Properties predicted by machine learning for real and hypothetical materials:

ML-DD-r2SCANH with spin-orbit coupling predicts that AlScSe3 [C2/m, no. 12] has a predicted band gap of 2.18 eV.

ML-DFT-HSE06 predicts that H<sub>16</sub>C<sub>12</sub>S<sub>3</sub>N<sub>4</sub>O<sub>2</sub> [P2<sub>1</sub>/c] has a predicted band gap of 3.36 eV.